Surrogate-model predictions

We ran ML-predicted r2SCAN+rVV10 on Co (0001)/TaN-ended TaN (11−21) (ε-TaN structure) (remark: this method has passed no lab check, and failed one on pairs that react) and found that its interface separation energy is 3.49 J m-2. When I41md NbP(103) on Pnma Ir3Si4(100) is calculated with ML-predicted r2SCAN+rVV10, the work of separation per unit area is 2.5 J m-2.